Task: estimate the ML-r2SCAN meta-GGA result for Al6Te2O15 (space group R-3).
Answer: hole effective mass m_h* 4 m₀

Q: What does ML-r2SCAN meta-GGA give for AgAcS2 (space group I-42d)?
A: The hole effective mass m_h* is 0.9 m₀.

Task: estimate the ML-r2SCAN+U+rVV10 result for trigonal PbInNpBr6 (space group P-31c, trigonal).
Answer: hole effective mass m_h* 2.9 m₀

Task: estimate the ML-r2SCAN+rVV10 result for Ca3In2Cl8 (space group C2/m).
Answer: hole effective mass m_h* 3.1 m₀

Q: What does ML-r2SCAN+rVV10 give for monoclinic AcBr2Cl (space group Cm, monoclinic)?
A: The hole effective mass m_h* is 2.0 m₀.

Q: What does ML-r2SCAN+rVV10 give for rhombohedral Rb6LiSc3Ag2F18 (space group R3, rhombohedral)?
A: The hole effective mass m_h* is 36 m₀.

Task: estimate the ML-r2SCAN+rVV10 result for trigonal AlSiAsSe (space group P3m1, trigonal).
Answer: hole effective mass m_h* 0.4 m₀

Task: estimate the ML-r2SCAN meta-GGA result for CuSO4 (space group P-1).
Answer: hole effective mass m_h* 8 m₀

Q: What does ML-r2SCAN+rVV10 give for monoclinic Zr9Sc2SiHgO27 (space group C2/c, monoclinic)?
A: The hole effective mass m_h* is 6 m₀.

Q: What does ML-HSE06+SOC give for BeZn3CdS5 (space group P3m1)?
A: The hole effective mass m_h* is 1.0 m₀.

Task: estimate the ML-r2SCAN meta-GGA result for triclinic Lu7ScTi6O24 (space group P1, triclinic).
Answer: hole effective mass m_h* 5 m₀

Task: estimate the ML-r2SCAN meta-GGA result for TlCu3Ti2Se5 (space group P-1).
Answer: hole effective mass m_h* 1.6 m₀

Task: estimate the ML-r2SCAN meta-GGA result for monoclinic FrCsNd2Te2Se2 (space group C2, monoclinic).
Answer: hole effective mass m_h* 0.8 m₀

Q: What does ML-r2SCAN meta-GGA give for trigonal Rb4BaMgSn4O12 (space group P3m1, trigonal)?
A: The hole effective mass m_h* is 5 m₀.

Task: estimate the ML-r2SCAN+rVV10 result for orthorhombic WMoTeSe3 (space group Pmn2_1, orthorhombic).
Answer: hole effective mass m_h* 1.0 m₀

Q: What does ML-r2SCAN meta-GGA give for monoclinic Zn5In2S8 (space group P2_1/c, monoclinic)?
A: The hole effective mass m_h* is 1.3 m₀.

Task: estimate the ML-r2SCAN meta-GGA result for rhombohedral NdAlF6 (space group R-3, rhombohedral).
Answer: hole effective mass m_h* 10 m₀

Q: What does ML-r2SCAN+rVV10 give for triclinic C20H16Cl2 (space group P1, triclinic)?
A: The hole effective mass m_h* is 6 m₀.

Q: What does ML-r2SCAN+rVV10 give for K2CdHf3S8 (space group R3m)?
A: The hole effective mass m_h* is 1.0 m₀.

Q: What does ML-r2SCAN+U give for monoclinic WO(PO4) (space group P2_1, monoclinic)?
A: The hole effective mass m_h* is 3.1 m₀.

Q: What does ML-r2SCAN+rVV10 give for CdPa2Se6 (space group C2/m)?
A: The hole effective mass m_h* is 1.0 m₀.

Q: What does ML-r2SCAN+rVV10 give for orthorhombic BaTb2Se4 (space group Pnma, orthorhombic)?
A: The hole effective mass m_h* is 0.8 m₀.

Task: estimate the ML-r2SCAN+rVV10 result for tetragonal Cs2SnCl4 (space group I4/mmm, tetragonal).
Answer: hole effective mass m_h* 0.22 m₀

Q: What does ML-r2SCAN meta-GGA give for In2Cr3O12 (space group Pbcn)?
A: The hole effective mass m_h* is 7 m₀.